Machine-learning estimates, not calculations

monoclinic Ga$_{2}$O$_{3}$, Ga-site Ti next to a Li interstitial
functional: estimated hybrid DFT (HSE06)
binding energy (positive if they attract) (Ti_Ga(+1) + Li_i(+1) → Ti_Ga–Li_i(+2)): -0.38 eV

alpha-Al$_{2}$O$_{3}$ in R$\bar{3}$c, Al-site Fe next to the O self-interstitial
functional: estimated hybrid DFT (HSE06)
binding energy (positive if they attract) (Fe_Al(-1) + O_i(0) → Fe_Al–O_i(-1)): 0.83 eV

zinc-blende InP in F$\bar{4}$3m, In-site Fe next to In-site Sb
functional: ML-hybrid DFT (HSE06)
binding energy (positive if they attract) (Fe_In(0) + Sb_In(+2) → Fe_In–Sb_In(+2)): 0.04 eV

tetragonal SnO, O-site As next to Sn-site Zn
functional: ML-estimated hybrid DFT (HSE06)
binding energy (positive if they attract) (Fermi level at the conduction band's bottom): 0.11 eV

4H-SiC in P6$_{3}$mc, Si-site Cl next to C-site F
functional: surrogate hybrid DFT (HSE06)
binding energy (positive if they attract) (Cl_Si(-1) + F_C(+1) → Cl_Si–F_C(0)): 3.51 eV

diamond cubic Si in Fd-3m, Al on Si's site next to interstitial vanadium (V, which isn't a vacancy)
functional: estimated hybrid DFT (HSE06)
binding energy (positive if they attract) (between neutral defects): 1.69 eV

baddeleyite-type HfO$_{2}$, O-site N next to a N interstitial
functional: surrogate hybrid DFT (HSE06)
binding energy (positive if they attract) (N_O(+4) + N_i(+2) → N_O–N_i(+6)): -0.49 eV

quartz (SiO$_{2}$) in P3$_{2}$21, Si-site Ge next to the Si self-interstitial
functional: ML-estimated hybrid DFT (HSE06)
binding energy (positive if they attract) (Ge_Si(0) + Si_i(+2) → Ge_Si–Si_i(+2)): 0.43 eV

wurtzite GaN in P63mc, Ge on Ga's site next to interstitial O
functional: ML-hybrid DFT (HSE06)
binding energy (positive if they attract) (between neutral defects): 0.59 eV

rutile GeO$_{2}$, Ge-site Li next to O-site Si
functional: estimated hybrid DFT (HSE06)
binding energy (positive if they attract) (Li_Ge(-2) + Si_O(+4) → Li_Ge–Si_O(+2)): 6.48 eV

2H-MoS$_{2}$, S-site P next to Mo-site Sc
functional: ML-estimated hybrid DFT (HSE06)
binding energy (positive if they attract) (P_S(-1) + Sc_Mo(-1) → P_S–Sc_Mo(-2)): -0.48 eV

cuprite (Cu$_{2}$O), Cu-site B next to O-site S
functional: surrogate hybrid DFT (HSE06)
binding energy (positive if they attract) (B_Cu(0) + S_O(0) → B_Cu–S_O(0)): 0.5 eV

cubic GaAs, As-site C next to Ga-site Sb
functional: estimated hybrid DFT (HSE06)
binding energy (positive if they attract) (between neutral defects): 2.1 eV

wurtzite AlN in P6$_{3}$mc, Al-site Li next to Al-site W
functional: ML-hybrid DFT (HSE06)
binding energy (positive if they attract) (Fermi level at mid-gap): 1.95 eV

B4 ZnO, Zn-site Fe next to Zn-site Lu
functional: ML-hybrid DFT (HSE06)
binding energy (positive if they attract) (Fe_Zn(+1) + Lu_Zn(+1) → Fe_Zn–Lu_Zn(+2)): -0.35 eV

C in Fd-3m, Ga on C's site next to Si on C's site
functional: estimated hybrid DFT (HSE06)
binding energy (positive if they attract) (Fermi level at the conduction band's bottom): -2.82 eV

wurtzite BeO in P63mc, Ca on Be's site next to a vacancy of O
functional: ML-estimated hybrid DFT (HSE06)
binding energy (positive if they attract) (between neutral defects): 1.98 eV

zinc-blende Si$_{0.5}$Ge$_{0.5}$ in F$\bar{4}$3m, Si-site S next to a F interstitial, ordered alloy
functional: ML-estimated hybrid DFT (HSE06)
binding energy (positive if they attract) (Fermi level at the valence band's top): 0.23 eV

ordered Hf$_{0.5}$Zr$_{0.5}$O$_{2}$ in Pc, Zr-site Be next to Hf-site Ga, ordered alloy
functional: ML-predicted hybrid DFT (HSE06)
binding energy (positive if they attract) (between neutral defects): 1.17 eV

rutile TiO$_{2}$ in P4$_{2}$/mnm, Ti-site Ta next to a Cr interstitial
functional: ML-hybrid DFT (HSE06)
binding energy (positive if they attract) (Fermi level at the host's own trapped hole's level): -0.07 eV

InGaZnO$_{4}$ in P2/m, In-site P next to the O self-interstitial, ordered alloy
functional: estimated hybrid DFT (HSE06)
binding energy (positive if they attract) (P_In(+2) + O_i(0) → P_In–O_i(+2)): 0.45 eV

fluorite CaF$_{2}$, Ca-site Ge next to a Be interstitial
functional: surrogate hybrid DFT (HSE06)
binding energy (positive if they attract) (Ge_Ca(+2) + Be_i(+2) → Ge_Ca–Be_i(+4)): -0.81 eV

BN in F$\bar{4}$3m, N-site S next to B-site Sb
functional: ML-hybrid DFT (HSE06)
binding energy (positive if they attract) (S_N(+1) + Sb_B(+2) → S_N–Sb_B(+3)): -2.13 eV

beta-Si$_{3}$N$_{4}$, Si-site Sb next to a H interstitial
functional: surrogate hybrid DFT (HSE06)
binding energy (positive if they attract) (Sb_Si(-1) + H_i(-1) → Sb_Si–H_i(-2)): 0.31 eV